Estimates, from a fitted model

# ML-estimated elastic stiffness constant C44 [GPa]; ML-estimated characteristic Debye temperature [K]; ML-estimated thermal conductivity κ [W/(m K)]; ML-estimated enthalpy of formation from the elements [eV/atom]; ML-estimated tensile modulus [GPa]
Ba₀.₀₀₁₅Ca₀.₀₀₈₅Mg₀.₀₁Mn₀.₉₈CO₃ | 43.4, 527, 3.9, -1.87, 116
Ta₀.₂W₀.₈ (Im-3m) | 141, 357, 130, -0.09, 367
Ce₃TiO₈ | 58, 450, 5.1, -3.65, 201
Ba₀.₆Ho₀.₄ | 10.5, 117, 2.8, -0.01, 19.3
Na₃LaPr₃RhO₉ | 43.1, 375, 1.3, -2.76, 122
Zn₀.₇₄Fe₀.₁₈Mg₀.₀₈Al₀.₀₂Ga₁.₉₈O₄ | 93, 544, 6.2, -2.17, 202
Zr₂Y₂Se₄O₁₅ | 46.5, 364, 1.9, -2.35, 91
CdS₀.₀₂O₀.₉₈ | 51, 344, 6.3, -1.34, 128
Y₂₃Al₂₃Ni₅₄ | 56, 357, 17, -0.56, 141
TlFe | 35.5, 204, 7.9, 0.24, 87
Nb₀.₂₃Mo₀.₇₇ | 92, 424, 120, -0.09, 296
Ti4Ge (P63/mmc) | 66, 422, 10, -0.40, 159
K₂AgBiI₆ | 7.3, 120, 0.29, -0.88, 18.5
beryllium diphosphide | 70, 675, 38, -0.44, 163
NdRu₁₀V₂ | 96, 332, 12, -0.05, 241
K₀.₇Rb₀.₃N₃ | 8.6, 274, 1.7, -0.01, 28.7